crystal  space group  theory  plasma frequency [eV]
Na4La3Ge4  Immm  ML-r²SCAN  1.8
CoRh2Se2  Ibam  ML-r²SCAN  2.4